# Estimates from a network trained on simulations for materials that may not exist

[ML-r²SCAN] manganese orthovanadate [#8]: mean linear CTE at 300 K = 9 10⁻⁶/K